Machine-learning estimates, not calculations

- hexagonal MgB2(10-11) on rhombohedral Bi2Te2Se(0001): estimated r2SCAN+rVV10 (remark: this method failed a lab check: work of separation) work of separation W_sep 0.58 J/m^2
- tetragonal KAgO(101) on hexagonal AlN(11-20): estimated r2SCAN+rVV10 work of separation W_sep 1.05 J/m^2